These calculated values have been blurred a little, so none is exact

diamond-cubic carbon, interstitial Ti (Ti_{i}) diffusion, q=0 by approximate HSE06 → 3D migration energy barrier E_m 1.07 eV
2H-molybdenum(IV) sulfide (P63/mmc, #194), O-Se pair (O_{S}–Se_{S}) by approximate HSE06 → pair binding energy (isolated defects minus complex) for neutral pair from neutral constituents 0.06 eV
4H-silicon carbide (P63mc, #186), B-C pair (B_{Si}–C_{Si}) by approximate HSE06 → pair binding energy (isolated defects minus complex) for (B_{Si}–C_{Si})^+ from B_{Si}^0 + C_{Si}^0 + h⁺ 1.08 eV
wurtzite gallium(III) nitride (P63mc, #186), vacancy-vacancy pair (Vac_{Ga}–Vac_{N}) by approximate HSE06 → pair binding energy (isolated defects minus complex) for (Vac_{Ga}–Vac_{N})^0 from Vac_{Ga}^- + Vac_{N}^+ 2.08 eV
diamond cubic Si (Fd-3m), vacancy of Si next to interstitial H by approximate HSE06 → E(0/-) - E_VBM 0.77 eV
zinc telluride (F-43m, #216), vacancy-H pair (Vac_{Zn}–H_{i}) by approximate HSE06 → pair binding energy (isolated defects minus complex) for (Vac_{Zn}–H_{i})^0 from Vac_{Zn}^- + H_{i}^+ 0.44 eV
monoclinic ZrO2 (P21/c), Hf on Zr's site next to Ti on Zr's site by approximate HSE06 → E(-/2-) - E_VBM 5.25 eV
baddeleyite-type hafnium dioxide, S-vacancy pair (S_{O}–Vac_{O}) by approximate HSE06 (remark: a level of S_O–v_O may be missing) → pair binding energy (isolated defects minus complex) for (S_{O}–Vac_{O})^0 from S_{O}^0 + Vac_{O}^0 0.07 eV
ZnSe (F-43m), Si migration by the vacancy mechanism, zinc-blende, on Zn's site, paired with a vacancy of Zn, charge 0 by approximate HSE06 → 3D migration energy barrier E_m 2.19 eV
wurtzite aluminum nitride (P63mc, #186), Sc-Ti pair (Sc_{Al}–Ti_{Al}) by approximate HSE06 → E(0/-) - E_VBM 5.01 eV
HZO (Pc, #7), C-Ga pair (C_{O}–Ga_{Hf}), an ordered alloy by approximate HSE06 → pair binding energy (isolated defects minus complex) for neutral pair from neutral constituents 4.17 eV
β-silicon nitride (P63/m, #176), P-P pair (P_{Si}–P_{Si}) by approximate HSE06 (remark: some electrons of P_Si–P_Si(-4) may be the host's own; P_Si–P_Si(-4) may not be converged; P_Si–P_Si(-6) may not be converged; some electrons of P_Si–P_Si(-6) may be the host's own) → E(4-/6-) - E_VBM 5.09 eV
α-quartz germanium oxide, N-P pair (N_{O}–P_{Ge}) by approximate HSE06 → E(+/0) - E_VBM 2.36 eV
wurtzite beryllia, B-Li pair (B_{Be}–Li_{Be}) by approximate HSE06 (remark: B_Be–Li_Be(-6) can rearrange into a lower defect; some electrons of B_Be–Li_Be(-6) may be the host's own; B_Be–Li_Be(-6) may not be converged; B_Be(-4) can rearrange into a lower defect; B_Be(-4) may not be converged) → pair binding energy (isolated defects minus complex) for n-type limit, E_F = E_c -1.9 eV
zincblende SiGe, C-H pair (C_{Si}–H_{i}), an ordered alloy by approximate HSE06 (remark: C_Si–H_i(-1) can rearrange into a lower defect; C_Si–H_i can rearrange into a lower defect) → E_CBM - E(0/-) 0.42 eV
ordered crystalline IGZO, interstitial Sb (Sb_{i}) diffusion, q=+5 by approximate r2SCAN (remark: In r2SCAN a form with the displaced host atom further from the guest, or the host further rearranged, lies up to 0.8 eV below the lowest compact form; The lowest form's or the saddle's largest moves, in the smaller cell and then in HSE06, add up to over 0.8 Å, so HSE06's value is less sure) → E_m along [0 1 0] 2.79 eV
zincblende aluminum arsenide (F-43m, #216), Be-C pair (Be_{Al}–C_{As}) by approximate HSE06 (remark: Be_Al–C_As(0) may not be converged) → pair binding energy (isolated defects minus complex) for p-type limit, E_F = E_v -0.48 eV
C-type yttrium(III) oxide, Ca-F pair (Ca_{Y}–F_{O}) by approximate HSE06 → E(+/0) - E_VBM 0.62 eV
diamond-cubic germanium, In-O pair (In_{Ge}–O_{i}) by approximate HSE06 → pair binding energy (isolated defects minus complex) for (In_{Ge}–O_{i})^- from In_{Ge}^- + O_{i}^0 0.24 eV
tetragonal strontium titanium oxide, interstitial Ar (Ar_{i}) diffusion, q=0 by approximate r2SCAN → E_mig within the (1 -1 0) plane 0.99 eV
quartz (silicon dioxide) (P3221, #154), N-N pair (N_{O}–N_{O}) by approximate HSE06 → pair binding energy (isolated defects minus complex) for (N_{O}–N_{O})^+ from N_{O}^0 + N_{O}^+ 2.48 eV
zincblende indium(III) phosphide (F-43m, #216), Mg-Sn pair (Mg_{In}–Sn_{In}) by approximate HSE06 → pair binding energy (isolated defects minus complex) for n-type limit, E_F = E_c 0.42 eV
α-aluminium oxide, Ca-Cl pair (Ca_{Al}–Cl_{O}) by approximate HSE06 → E_CBM - E(2+/+) 7.41 eV
β-gallia, Li-Sn pair (Li_{Ga}–Sn_{Ga}) by approximate HSE06 → pair binding energy (isolated defects minus complex) for n-type limit, E_F = E_c 1.13 eV